compound, symmetry, system, theory, formation energy [eV]
monoclinic C₂₆H₃₄N₂O₄, P2₁/m, "neutral O vacancy, O-rich conditions", ML-r2SCAN meta-GGA, 3.00